Estimates, from a fitted model

compound | ML-estimated enthalpy of formation from the elements [eV per atom]
NH4Al(CrO4)2 -1.71
Nb2Co -0.13
I2Hg11 -0.10
ScO [C2/m, #12] -3.20
TmNb -0.01
ZnIrF6 -1.97
SbSi2Pd -0.25
NdBr3O9 -0.70
Ag3BSb2 0.14
K3CeI6 [Fm-3m, #225] -1.70
Mg3(AsO4)2 -2.39
SrHf0.95Y0.05O2.975 -3.71
Ca3O4 -2.89
Sb4Ti7 -0.63
Ir3Mg -0.22
LiHSiO2 -2.12